Estimated by a model fitted to DFT

Within ML-HSE06, the -3 state of Sb(Sn) diffusing via V(Sn) in SnO2 (rutile) is found to have a diffusion barrier of 3.14 eV.
Within estimated r2SCAN, interstitial N diffusion in GaP in F-43m (zinc-blende, charge -1) is found to have a migration barrier of 1.42 eV.
Within ML-predicted r2SCAN, interstitial Pd atoms in charge state +2 in hexagonal La2O3 is found to have a migration barrier of 1.58 eV.
Within estimated HSE06, the +1 state of Zn in interstitial configuration in Si3N4 in P63/m (β-phase) is found to have an activation energy for migration of 0.12 eV.
As migration by the interstitial mechanism in SiC in P63mc (4H, charge +1) was studied in ML-HSE06, where its migration energy equals 2.47 eV.
Within ML-estimated r2SCAN, Nb_int in charge state +5 in α-Al2O3 is found to have a diffusion barrier of 4.71 eV.
Within ML-predicted HSE06, interstitial Ru diffusion in YOF in R-3m (rhombohedral, charge +4) is found to have a migration barrier of 2.66 eV.
The Mn interstitial with charge +3 in ZnO (wurtzite) was studied in ML-r2SCAN, where its kinetic barrier to long-range diffusion equals 0.82 eV.
Within ML-estimated r2SCAN, Mn(C) diffusing via V(C) in the +1 charge state in C (diamond-cubic) is found to have a rate-limiting migration barrier of 8.47 eV.
Be_i, q = +2 in LiTaO3 in R3c (rhombohedral) was studied in estimated r2SCAN, where its long-range migration barrier equals 1.1 eV.
Within ML-predicted r2SCAN, Sb substituting Si and migrating via a Si vacancy, q = -2 in Si (diamond-cubic) is found to have a rate-limiting migration barrier of 1.33 eV.
Within surrogate HSE06, Mo_int carrying total charge 0 in zinc-blende ZnTe is found to have a migration barrier of 1.06 eV.
Ti_i [+2] in zinc-blende ZnS was studied in estimated HSE06, where its kinetic barrier to long-range diffusion equals 1.24 eV.
Within ML-predicted r2SCAN, Mo(N) diffusing via V(N) in TaN in P-6m2 (WC-type) is found to have a migration energy of 4.9 eV.
Within ML-estimated HSE06, N interstitial [-3] in Cu2O (cuprite) is found to have a migration energy of 1.12 eV.
Within ML-r2SCAN, Ti on Cd moving with a neighbouring V_Cd in the -1 charge state in zinc-blende CdTe is found to have an energy barrier for diffusion (excluding formation) of 1.35 eV.